| formula | method | remark | modulus of elasticity [GPa] |
|---|---|---|---|
| glassy Si-Ca-O (cation ratio Si:Ca = 80:20) | ML-r²SCAN+rVV10 | a learned potential made the glass | 65 |
| melt-quenched amorphous Co-B-Zr (12 at.% B and 6 at.% Zr, balance Co) | ML-DFT-r2SCAN | a learned potential made the glass; the modulus is about 15% above a fully relaxed glass's | 159 |
| amorphous Fe70Al30 oxynitride with 24% N | ML-r²SCAN+rVV10 | a learned potential made the glass | 125 |
| melt-quenched amorphous Zn-Fe-Al-Nb (16 at.% Fe, 15 at.% Al and 9 at.% Nb, balance Zn) | ML-DFT-r2SCAN | a learned potential made the glass; the modulus is about 15% above a fully relaxed glass's | 96 |
| amorphous Hf44Al41Ga8Si7 oxide | ML-r²SCAN+rVV10 | a learned potential made the glass | 144 |
| glassy Te-Ge-S (31 at.% Ge and 17 at.% S, balance Te) | ML-r²SCAN+rVV10 | a learned potential made the glass | 21.0 |
| amorphous Ge73Al27 oxide | ML-r²SCAN+rVV10 | a learned potential made the glass | 61 |
| glassy Al-Hf-Ta-O (cation ratio Al:Hf:Ta = 52:40:8) | ML-r²SCAN+rVV10 | a learned potential made the glass | 150 |
| melt-quenched amorphous Co-Bi-W-B (10 at.% Bi, 7 at.% W and 6 at.% B, balance Co) | ML-DFT-r2SCAN | a learned potential made the glass; the modulus is about 15% above a fully relaxed glass's | 118 |
| melt-quenched amorphous Ni-Al-P (33 at.% Al and 5 at.% P, balance Ni) | ML-DFT-r2SCAN | a learned potential made the glass; the modulus is about 15% above a fully relaxed glass's | 129 |
| glassy Zr-La-Si-Ti-O (cation ratio Zr:La:Si:Ti = 44:23:18:15) | ML-r²SCAN+rVV10 | a learned potential made the glass | 104 |
| glassy Al₂₄Ba₂₀.₂Ca₂.₈O₄₀.₈N₁₂.₂ | ML-r²SCAN+rVV10 | a learned potential made the glass | 72 |
| glassy W-Ta-Sr-O (cation ratio W:Ta:Sr = 68:18:14) | ML-r²SCAN+rVV10 | a learned potential made the glass | 40.4 |
| glassy Bi-Ge-O (cation ratio Bi:Ge = 55:45) | ML-r²SCAN+rVV10 | a learned potential made the glass | 51.5 |
| melt-quenched amorphous Al-Ta-P (24 at.% Ta and 15 at.% P, balance Al) | ML-DFT-r2SCAN | a learned potential made the glass; the modulus is about 15% above a fully relaxed glass's | 135 |
| glassy Si-Mo (16 at.% Mo, balance Si, 2.140 g/cc) | ML-r²SCAN+rVV10 | a learned potential made the glass | 116 |
| glassy Se-Sb-S (47 at.% Sb and 4 at.% S, balance Se) | ML-r²SCAN+rVV10 | a learned potential made the glass | 20.3 |
| glassy Fe-H-Hf (33 at.% H and 28 at.% Hf, balance Fe, 2.062 g/cc) | ML-r²SCAN+rVV10 | a learned potential made the glass | 125 |
| glassy P-B (6 at.% B, balance P, 3.084 g/cc) | ML-r²SCAN+rVV10 | a learned potential made the glass | 160 |
| amorphous Fe oxynitride with 73% N | ML-r²SCAN+rVV10 | a learned potential made the glass | 125 |
| amorphous Co67Si16B11Zr6 | ML-DFT-r2SCAN | a learned potential made the glass; the modulus is about 15% above a fully relaxed glass's | 173 |
| amorphous Co89Al5Cr6 | ML-DFT-r2SCAN | a learned potential made the glass; the modulus is about 15% above a fully relaxed glass's | 157 |
| glassy Hf₂₃.₇Sc₁₀Si₄.₆O₄₂N₁₉.₇ | ML-r²SCAN+rVV10 | a learned potential made the glass | 151 |
| amorphous Cr62P24Al14 oxide | ML-r²SCAN+rVV10 | a learned potential made the glass | 51.6 |
| amorphous Ti38Te62 | ML-r²SCAN+rVV10 | a learned potential made the glass | 38.4 |
| amorphous Si66Al22Zn12 oxide | ML-r²SCAN+rVV10 | a learned potential made the glass | 73 |
| glassy Bi-P-La-Nb-O (cation ratio Bi:P:La:Nb = 47:24:16:13) | ML-r²SCAN+rVV10 | a learned potential made the glass | 52.0 |
| amorphous Al–B–O (24.8 at.% Al, 15.2 at.% B and 60 at.% O) | ML-r²SCAN+rVV10 | a learned potential made the glass | 111 |
| glassy Te-Ge-Se-As (40 at.% Ge, 9 at.% Se and 8 at.% As, balance Te) | ML-r²SCAN+rVV10 | a learned potential made the glass | 26.0 |
| amorphous Si57N34Ga9 oxide | ML-r²SCAN+rVV10 | a learned potential made the glass | 62 |
| glassy Te-As-Ta (36 at.% As and 5 at.% Ta, balance Te) | ML-r²SCAN+rVV10 | a learned potential made the glass | 20.5 |
| glassy Nb-Bi-Ta-O (cation ratio Nb:Bi:Ta = 64:32:4) | ML-r²SCAN+rVV10 | a learned potential made the glass | 62 |